Ti3O3N2 (space group #8), point defect C_O / ML-r2SCAN with HSE06 band edges (remark: further charges may be stable) / trap level E_t − E_v (0/+): 1.75 eV
C20H14ClNO4 (space group P-1), interstitial O / ML-DD-RSH-CAM (remark: further charges may be stable) / trap level E_t − E_v (0/+): 1.10 eV